Values estimated by a neural network for possibly hypothetical materials (not calculations)

Task: estimate the ML-r2SCAN result for Ga in the Ir matrix (T = 750 K).
Answer: free energy change per solute atom on segregation from the bulk to grain boundaries -0.41 eV